Output of a DFT surrogate for possibly hypothetical materials (not calculations)

RbAuTe (P63/mmc) by ML-r2SCAN+rVV10 -> ratio of absorption cross-section to particle volume for a small sphere suspended in water at wavelengths of 700 to 1350 nm 4.93 μm²/μm³
ScTaNb3Ru (R3m) by ML-r2SCAN -> ratio of absorption cross-section to particle volume for a small sphere suspended in water at wavelengths of 700 to 1350 nm 3.26 μm²/μm³